Estimated by a model fitted to DFT

Q: What does estimated r2SCAN+rVV10 give for ZrNi3(10-10) [P63/mmc] on MoTe2(001) [P21/m]?
A: The work of separation is 1.58 J/m².

Task: estimate the estimated r2SCAN+rVV10 result for TiAl(001) [P4/mmm] on Zr3AlN(001) [Cmcm].
Answer: work of separation 3.86 J/m²

Q: What does estimated r2SCAN+rVV10 give for MgPd(100) [Pm-3m] on Pb(100) [Fm-3m]?
A: The work of separation is 2.25 J/m².

Q: What does estimated r2SCAN+rVV10 give for BAs(110) [F-43m] on ZnGa2O4(110) [Fd-3m]?
A: The work of separation is 1.99 J/m².

Task: estimate the estimated r2SCAN+rVV10 result for F-43m GaP(110) on I-42m Cu2ZnGeSe4(001).
Answer: work of separation 0.59 J/m²

Q: What does estimated r2SCAN+rVV10 give for Zn(0001) [P63/mmc] on LaN(100) [Fm-3m] (remark: this method failed a lab check: work of separation)?
A: The work of separation is 1.25 J/m².

Q: What does estimated r2SCAN+rVV10 give for Pm-3m YAg(100) on I4/mmm Mn2Au(001)?
A: The work of separation is 2.81 J/m².

Q: What does estimated r2SCAN+rVV10 give for Pm-3m TbZn(110) on I-42d ZnGeAs2(110) (remark: this method failed a lab check: work of separation)?
A: The work of separation is 1.92 J/m².

Task: estimate the estimated r2SCAN+rVV10 result for GeO2(100) [P42/mnm] on RuAs2(101) [Pnnm].
Answer: work of separation 1.03 J/m²

Task: estimate the estimated r2SCAN+rVV10 result for V3Si(110) [Pm-3n] on C(111) [Fd-3m] (remark: this method failed a lab check: work of separation).
Answer: work of separation 6.11 J/m²

Q: What does estimated r2SCAN+rVV10 give for CaZnF4(112) [I41/a] on ZrO2(101) [P42/nmc]?
A: The work of separation is 1.8 J/m².

Q: What does estimated r2SCAN+rVV10 give for Cr2AlC(10-10) [P63/mmc] on TiN(100) [Fm-3m]?
A: The work of separation is 1.27 J/m².

Task: estimate the estimated r2SCAN+rVV10 result for Hf3Te2(001) [I4/mmm] on FeNi3(111) [Pm-3m].
Answer: work of separation 1.19 J/m²

Task: estimate the estimated r2SCAN+rVV10 result for Ti3Ge(101) [I-4] on Na(111) [Im-3m].
Answer: work of separation 1.21 J/m²

Task: estimate the estimated r2SCAN+rVV10 result for Li2Te(110) [Fm-3m] on Bi2In4S9(001) [P21/m].
Answer: work of separation 0.54 J/m²

Task: estimate the estimated r2SCAN+rVV10 result for Pt(100) [Fm-3m] on YCu5(10-10) [P6/mmm].
Answer: work of separation 4.94 J/m²

Q: What does estimated r2SCAN+rVV10 give for a Mg(0001)/Ta-ended tungsten carbide-structured TaN(10−12) stack (remark: this method has passed no lab check, and failed one on pairs that react)?
A: The work of separation is 2.43 J/m².

Q: What does estimated r2SCAN+rVV10 give for Ti2AlN(0001) [P63/mmc] on MgB7(001) [Imma] (remark: this method failed a lab check: work of separation)?
A: The work of separation is 4.02 J/m².

Q: What does estimated r2SCAN+rVV10 give for TiC(100) [Fm-3m] on CuAlSe2(110) [I-42d] (remark: this method failed a lab check: work of separation)?
A: The work of separation is 0.94 J/m².

Task: estimate the estimated r2SCAN+rVV10 result for Im-3m Ta(111) on R-3m TlSbTe2(01-12) (remark: this method failed a lab check: work of separation).
Answer: work of separation 3.14 J/m²

Q: What does estimated r2SCAN+rVV10 give for Na2O(111) [Fm-3m] on CdGeAs2(101) [I-42d]?
A: The work of separation is 0.4 J/m².

Task: estimate the estimated r2SCAN+rVV10 result for ScAl3(100) [Pm-3m] on CdTe(100) [F-43m] (remark: this method failed a lab check: work of separation).
Answer: work of separation 0.88 J/m²

Task: estimate the estimated r2SCAN+rVV10 result for TiSi2(001) [Cmcm] on Co(0001) [P63/mmc].
Answer: work of separation 3.99 J/m²

Q: What does estimated r2SCAN+rVV10 give for I41/amd MoB(001) on P63/mmc Ti3SiC2(0001)?
A: The work of separation is 5.24 J/m².